Estimated by a model fitted to DFT

{"formula": "Fm-3m NaH(100) on Immm LiC(101)", "xc": "ML-r2SCAN+rVV10", "ideal work of separation [J/m^2]": 0.5}
{"formula": "Bi2SiO5 (110)/SiGe (110) stack", "xc": "ML-r2SCAN+rVV10", "ideal work of separation [J/m^2]": 1.9}
{"formula": "Co2Si (101)/MnAs (10-10) stack", "xc": "ML-r2SCAN+rVV10", "ideal work of separation [J/m^2]": 2.9}
{"formula": "tetragonal MoO2 (001)/Ti2O (10-10) stack", "xc": "ML-r2SCAN+rVV10", "ideal work of separation [J/m^2]": 4.6}
{"formula": "Fe (110)/NiS (02-21) stack", "xc": "ML-r2SCAN+rVV10", "ideal work of separation [J/m^2]": 2.9}
{"formula": "TlBr (110)/Mg2Ge (111) stack", "xc": "ML-r2SCAN+rVV10", "ideal work of separation [J/m^2]": 0.6}
{"formula": "P63/mmc YCuO2(10-10) on Immm K2PtS2(001)", "xc": "ML-r2SCAN+rVV10", "ideal work of separation [J/m^2]": 0.4}
{"formula": "P213 CoSi(110) on P-4m2 CdZnTe2(001) [zincblende (100)]", "xc": "ML-r2SCAN+rVV10", "remark": "this method failed a lab check: work of separation", "ideal work of separation [J/m^2]": 0.7}
{"formula": "P4/mmm MnGa(001) on R-3m Y2C(0001)", "xc": "ML-r2SCAN+rVV10", "ideal work of separation [J/m^2]": 2.7}
{"formula": "BaNbO3 (100)/Zr3Te (100) stack", "xc": "ML-r2SCAN+rVV10", "ideal work of separation [J/m^2]": 2.6}
{"formula": "WC (10-10)/Ti2C (110) stack", "xc": "ML-r2SCAN+rVV10", "ideal work of separation [J/m^2]": 4.2}
{"formula": "ThP (100)/ZnSiAs2 (110) stack", "xc": "ML-r2SCAN+rVV10", "remark": "this method failed a lab check: work of separation", "ideal work of separation [J/m^2]": 1.2}
{"formula": "MgCu2 (110)/BaBiO3 (10-1) stack", "xc": "ML-r2SCAN+rVV10", "remark": "this method failed a lab check: work of separation", "ideal work of separation [J/m^2]": 2.6}
{"formula": "P63/mmc Hf(0001) on Fm-3m Au(111)", "xc": "ML-r2SCAN+rVV10", "ideal work of separation [J/m^2]": 4}
{"formula": "Ti (0001)/β-Co (111) stack", "xc": "ML-r2SCAN+rVV10", "ideal work of separation [J/m^2]": 5.2}
{"formula": "NdZn (110)/Cu3Al (100) stack", "xc": "ML-r2SCAN+rVV10", "ideal work of separation [J/m^2]": 2.5}
{"formula": "RuB2 (001)/PbS (100) stack", "xc": "ML-r2SCAN+rVV10", "remark": "this method failed a lab check: work of separation", "ideal work of separation [J/m^2]": 1.7}
{"formula": "Cr (110)/Co2FeAl (100) stack", "xc": "ML-r2SCAN+rVV10", "ideal work of separation [J/m^2]": 4.6}
{"formula": "I4/mmm VNi3(112) on Pm-3m VTc(110)", "xc": "ML-r2SCAN+rVV10", "ideal work of separation [J/m^2]": 5.4}
{"formula": "P63/mmc Mg(10-11) on I4/mmm ZrAl3(001)", "xc": "ML-r2SCAN+rVV10", "ideal work of separation [J/m^2]": 1.9}
{"formula": "Fm-3m DyH2(111) on Pm-3m Sc3InN(100)", "xc": "ML-r2SCAN+rVV10", "ideal work of separation [J/m^2]": 1.7}
{"formula": "Co2FeAl (111)/Ir (100) stack", "xc": "ML-r2SCAN+rVV10", "ideal work of separation [J/m^2]": 5.5}
{"formula": "FeNi (001)/SiSe2 (110) stack", "xc": "ML-r2SCAN+rVV10", "remark": "this method failed a lab check: work of separation", "ideal work of separation [J/m^2]": 0.7}
{"formula": "Y2C (0001)/ZrCoBi (100) stack", "xc": "ML-r2SCAN+rVV10", "remark": "this method failed a lab check: work of separation", "ideal work of separation [J/m^2]": 2.2}